Output of a DFT surrogate for known or invented materials (not first-principles results):

[ML-HSE06, on the structure from r2SCAN+U] Mn15O16 (P1): ε∞ = 5.08
[ML-HSEsol] BeSe5Zn4 (P3m1): ε∞ = 5.91
[ML-r2SCAN meta-GGA] AsPSr5Te2 (I4): ion-clamped dielectric constant (r²SCAN) = 6.50
[ML-HSE06 hybrid DFT] Cs4H6Sr (R-3c): ε∞ = 2.92
[ML-HSE06 hybrid DFT] calcium tin oxide (R-3c): ε∞ = 3.69
[ML-HSE06 hybrid DFT] CoGaAlO4 (P1): ε∞ = 3.55
[ML-HSE06 hybrid DFT] C2FeN2Te2 (C2/m): ε∞ = 5.47
[ML-r2SCANh] AlCuBiSbO6 (P21/c): ε∞ = 4.54
[ML-r2SCAN meta-GGA] BiSbOSe2 (R3m): ε∞ = 14.2
[ML-r2SCAN meta-GGA] AlAsLiPZn (Pmm2): ion-clamped dielectric constant (r²SCAN) = 8.7
[ML-r2SCAN+U and HSE06] Cs2Pu3Np9Tl6Cu4O48 (P-1): ε∞ = 4.40
[ML-r2SCAN meta-GGA] Al2C2Mg (P-3m1): ε∞ = 7.27